Estimates, from a fitted model

For each compound: ML-estimated refractive index n; ML-estimated polycrystalline bulk modulus [GPa]; ML-estimated atomic volume [Å³/atom]
Ta2Rb2Se3F6, 2.0 21.6 21.9
Ga2K3I8Cl, 1.9 11.5 40.4
Ca3Sb2H12O12, 1.7 37.0 10.37
Be3BaH2Br2O10, 1.7 40.4 12.42
cubic SrCsCl3 (Pm-3m, cubic), 1.6 22.9 34.7
FeLi3F6, 1.5 56 10.23
LiSmF4, 1.5 77 12.35
Mg4MnSi2O10, 1.8 133 10.50
In6GeTe10, 3.2 26.6 34.3
Cl2O3, 1.7 12.1 17.39
InKSi3O8, 1.6 66 14.04
hexagonal Na2GePb3O8 (P6_3mc, hexagonal), 2.1 78 14.14
GdCs7P2I2O17, 1.7 35.6 19.87
Na3CaPb2ClO6, 1.9 42.4 16.22
Eu0.9Sr0.1O, 2.1 104 17.22
K1.88Rb0.12WO4, 1.6 28.7 18.55
NaZn4SbS7, 2.4 40.9 21.6
HgC6O3N4H12Cl0.6Br1.4, 1.7 14.2 11.47
MnMg3EuN4, 2.5 119 12.63
orthorhombic MoEuHO4 (Pbca, orthorhombic), 2.0 58 13.28
orthorhombic SnNa2Se3 (Cmc2_1, orthorhombic), 2.3 21.4 28.2
Ca0.35Sr0.33Li0.048Ba0.272F2, 1.5 65 15.64
KAg0.25Au0.75C2N2, 1.6 16.4 22.2
GaCsBr4, 1.7 10.2 37.4
BaCuV2Li2O8, 2.0 68 12.28
YSrPO, 2.6 81 20.8